Surrogate-model predictions

{"compound": "AlN", "system": "complex formed by a titanium atom occupying an aluminum lattice site and a niobium atom occupying an aluminum lattice site", "method": "ML-predicted DFT-HSE06", "remark": "shallow levels aren't counted", "charge-state transition level (3+/2+) referenced to the VBM [eV]": 2.25}
{"compound": "Si", "system": "complex formed by the manganese interstitial and an antimony substitutional", "method": "ML-estimated DFT-HSE06", "remark": "shallow levels aren't counted", "charge-state transition level (2+/+) referenced to the VBM [eV]": 0.66}
{"compound": "m-HfO2", "system": "complex formed by a selenium atom occupying an oxygen lattice site and a fluorine atom occupying an oxygen lattice site", "method": "ML-estimated DFT-HSE06", "remark": "shallow levels aren't counted", "charge-state transition level (5+/3+) referenced to the VBM [eV]": 0.93}